Properties predicted by machine learning for known or invented materials.

* ScZr2Au (space group I4/mmm, No. 139): ML-DFT (r2SCAN) width of the hyperbolic region 0.000 eV